Estimates, from a fitted model

Columns: ML-estimated average atomic volume [Å³ per atom]; ML-estimated enthalpy of formation [eV/atom]; ML-estimated room-temperature thermal conductivity [W/(m K)]; ML-estimated Debye characteristic temperature [K]
BS3Cl3O9 (P21/c): 17.13 -1.3 2.01 227
NiH₆C₃Br₂O₆: 12.41 -0.8 2.10 262
NaH₈C₄S₂NO₃: 11.10 -0.51 1.46 292
Yb3Sn7: 26.3 -0.56 20.3 205
RbReBr₃: 32.0 -1.0 0.62 109
Li₁.₈Na₀.₂Ti₆O₁₃: 12.23 -3.2 3.08 563
LuAlIr: 18.24 -0.9 17.9 238
Cs₂LiIrC₆O₆: 16.91 -1.1 1.78 242
BaNi₄Sb₁₂ (Im3̄): 23.7 -0.29 11.7 257
CeCoAu₂: 19.07 -0.46 7.2 176
Li₆Cd₃Ga₂Sn₆S₂₁: 23.0 -0.9 1.52 255
CuPd₀.₂₅Au₀.₇₅: 14.17 -0.11 156 241
Sn₄H₂SN₂: 18.82 -0.14 2.99 212
KBH5N3O6: 10.68 -0.79 1.36 304
Ti2SbH3C10: 12.61 0.05 8.2 322
Ga₀.₀₃In₀.₉₇P: 25.2 -0.35 26.3 306
VCu2H8I8N4F6: 19.34 -0.77 0.99 151
MgPd₂V₃O₈: 10.64 -2.1 4.74 469
Na2BeH3.4F0.6: 11.31 -0.73 3.06 514
Ba₂F₂O: 20.5 -3.7 2.04 262
K₂HCoC₆N₆: 16.26 -0.08 1.80 261
CoTi₂Se₄: 18.55 -1.1 1.63 287
Na₃YO₄: 13.28 -2.2 3.94 481
MnSr(BO₃)₂: 10.86 -2.6 4.80 506